Estimated by a model fitted to DFT

## film of cubic C(111) on Si2N2O(010)
ML-estimated r²SCAN+rVV10 results
work of separation: 3.5 J/m²

## I-4 ZnIn2Se4(100) on P-4m2 InGaP2(001) [zincblende (100)]
ML-estimated r²SCAN+rVV10 results
work of separation: 1 J/m²

## film of Ag2F(01-11) on Al(100)
ML-estimated r²SCAN+rVV10 results
work of separation: 2.2 J/m²

## P6/mmm YCu5(11-21) on P6/mmm ScB2(0001)
ML-estimated r²SCAN+rVV10 results
work of separation: 4.6 J/m²

## La(001)–Si3N4(10−10) (β-silicon nitride type) interface
ML-estimated r²SCAN+rVV10 results
remark: this method failed its lab check
work of separation: 2.2 J/m²

## film of TaNi3(001) on MgGeP2(110)
ML-estimated r²SCAN+rVV10 results
remark: this method failed a lab check: work of separation
work of separation: 2.9 J/m²

## Fd-3m ZnFe2O4(100) on Fm-3m CrN(100)
ML-estimated r²SCAN+rVV10 results
work of separation: 2 J/m²

## I41md NbP(001) on Pbam Pb3O4(100)
ML-estimated r²SCAN+rVV10 results
remark: this method failed a lab check: work of separation
work of separation: 3.4 J/m²

## film of NbSb2(20-1) on HfRu(100)
ML-estimated r²SCAN+rVV10 results
work of separation: 3.1 J/m²

## Pm-3m CuAu3(100) on F-43m AlP(100)
ML-estimated r²SCAN+rVV10 results
remark: this method failed a lab check: work of separation
work of separation: 2.5 J/m²

## film of TiAl(001) on KBrO3(11-20)
ML-estimated r²SCAN+rVV10 results
remark: this method failed a lab check: work of separation
work of separation: 7.8 J/m²

## P-3m1 Ti2O(01-11) on C2/m Nb6C5(021)
ML-estimated r²SCAN+rVV10 results
work of separation: 3.8 J/m²

## P63/mmc Ti2AlN(0001) on I4/mmm Gd2BiO2(001)
ML-estimated r²SCAN+rVV10 results
work of separation: 3.3 J/m²

## film of LaCuO3(01-12) on ZnIn2Te4(001)
ML-estimated r²SCAN+rVV10 results
remark: this method failed a lab check: work of separation
work of separation: 1.4 J/m²

## Pm-3m TmAu(100) on I4/mmm NbGa3(001)
ML-estimated r²SCAN+rVV10 results
work of separation: 3 J/m²

## film of Pd7Se4(010) on AgInS2(101)
ML-estimated r²SCAN+rVV10 results
remark: this method failed a lab check: work of separation
work of separation: 1.3 J/m²

## film of NiSi3P4(100) on ZnGa2S4(100)
ML-estimated r²SCAN+rVV10 results
work of separation: 1 J/m²

## film of VRh3(111) on NdMg2(111)
ML-estimated r²SCAN+rVV10 results
work of separation: 3.3 J/m²

## Pm-3n Nb3Pt(110) on R-3m YOF(0001)
ML-estimated r²SCAN+rVV10 results
remark: this method failed a lab check: work of separation
work of separation: 0.8 J/m²

## film of HfTe3(001) on LaMg3(100)
ML-estimated r²SCAN+rVV10 results
work of separation: 1.7 J/m²

## P-3m1 MgI2(0001) on P42/mnm ZnF2(101)
ML-estimated r²SCAN+rVV10 results
work of separation: 0.3 J/m²

## P63/mmc Ho(0001) on Pm-3m HoMg(110)
ML-estimated r²SCAN+rVV10 results
work of separation: 2 J/m²

## film of AgScSe2(10-10) on SrTiN2(001)
ML-estimated r²SCAN+rVV10 results
work of separation: 0.6 J/m²

## film of Si2N2O(110) on MoSe2(0001)
ML-estimated r²SCAN+rVV10 results
work of separation: 0.3 J/m²

## film of IrSi(101) on Ni3Si(111)
ML-estimated r²SCAN+rVV10 results
work of separation: 4 J/m²

## film of CuAl2(101) on Y2BiO2(103)
ML-estimated r²SCAN+rVV10 results
work of separation: 1.4 J/m²

## film of MgPd(110) on Ti3AlC2(0001)
ML-estimated r²SCAN+rVV10 results
work of separation: 3.3 J/m²

## Fm-3m Cu(100) on R-3m BaTiF6(11-20)
ML-estimated r²SCAN+rVV10 results
remark: this method failed a lab check: work of separation
work of separation: 0.4 J/m²

## Rh(111)–orthorhombic perovskite-type LaInO3(001) interface
ML-estimated r²SCAN+rVV10 results
remark: this method failed a lab check: a work of adhesion's change between two substrates
work of separation: 1.9 J/m²

## film of Si3Ge(112) [diamond structure (110)] on ZnF2(100)
ML-estimated r²SCAN+rVV10 results
work of separation: 1.5 J/m²

## film of CoGa3(001) on Zr(0001)
ML-estimated r²SCAN+rVV10 results
work of separation: 3.6 J/m²

## film of ZrN(100) on Ho2O2Se(0001)
ML-estimated r²SCAN+rVV10 results
remark: this method failed a lab check: work of separation
work of separation: 1.8 J/m²